Machine-learning estimates, not calculations

Formula	System	Theory	Complex binding energy (positive means attraction) for Fermi level at the host's own trapped hole's level [eV]
monoclinic HfO2	O-site F adjacent to Hf-site Fe	surrogate DFT-HSE06	-0.17